Formula, Functional, Result
R-3m Cs2O(10-14) on P21/c Ca3WO6(001), ML-r2SCAN+rVV10 with HSE06 band edges, valence-band offset (Cs2O minus Ca3WO6) 2.08 eV
"film of orthorhombic PbO(100) on hexagonal MoTe2(0001), coincidence cell 2", ML-r2SCAN+rVV10 with HSE06 band edges, valence-band offset (PbO minus MoTe2) -0.56 eV
film of orthorhombic PbCl2(001) on trigonal TiS2(0001), ML-r2SCAN+rVV10 with HSE06 band edges, valence-band offset (PbCl2 minus TiS2) -1.02 eV
film of tetragonal BiOBr(001) on rhombohedral RbLaO2(10-14), ML-r2SCAN+rVV10 with HSE06 band edges, valence-band offset (BiOBr minus RbLaO2) -2.36 eV
"film of orthorhombic Ba5Sb4(201) on cubic HfO2(110), coincidence cell 2", ML-r2SCAN+rVV10 with HSE06 band edges, valence-band offset (Ba5Sb4 minus HfO2) 3.75 eV
"film of monoclinic SrNb2O6(011) on cubic Si(100), coincidence cell 3", ML-r2SCAN+rVV10 with HSE06 band edges, valence-band offset (SrNb2O6 minus Si) -3.38 eV
film of tetragonal GeO2(101) on orthorhombic Si2CN4(100), ML-r2SCAN+rVV10 with HSE06 band edges, valence-band offset (GeO2 minus Si2CN4) -1.12 eV
C2/c SnNb2O6(100) on F-43m BN(110), ML-r2SCAN+rVV10 with HSE06 band edges, valence-band offset (SnNb2O6 minus BN) 2.22 eV
film of orthorhombic MgB7(010) on orthorhombic SrHfO3(101), ML-r2SCAN+rVV10 with HSE06 band edges, valence-band offset (MgB7 minus SrHfO3) 3.23 eV
film of hexagonal WSe2(0001) on hexagonal BeO(0001)A, ML-r2SCAN+rVV10 with HSE06 band edges, valence-band offset (WSe2 minus BeO) 2.43 eV
"film of orthorhombic SrCaGe(001) on cubic GaAs(110), coincidence cell 2", ML-r2SCAN+rVV10 with HSE06 band edges, valence-band offset (SrCaGe minus GaAs) 0.46 eV
film of tetragonal CuInSe2(110) on B1 KI(100), ML-r2SCAN+rVV10 with HSE06 band edges, valence-band offset (CuInSe2 minus KI) 1.48 eV
"film of orthorhombic ScAlN2(010) [wurtzite (10-10)] on tetragonal Sr3Ti2O7(001), coincidence cell 2", ML-r2SCAN+rVV10 with HSE06 band edges, valence-band offset (ScAlN2 minus Sr3Ti2O7) 1.65 eV
P-4m2 AlGaAs2(100) [zincblende (110)] on I-42d CuBS2(101), ML-r2SCAN+rVV10 with HSE06 band edges, valence-band offset (AlGaAs2 minus CuBS2) 0.40 eV
film of cubic CaF2(111) on TiSi2-type RuAl2(111), ML-r2SCAN+rVV10 with HSE06 band edges, valence-band offset (CaF2 minus RuAl2) -6.97 eV
I41/amd HfSiO4(110) on Fm-3m CaF2(110), ML-r2SCAN+rVV10 with HSE06 band edges, valence-band offset (HfSiO4 minus CaF2) 1.79 eV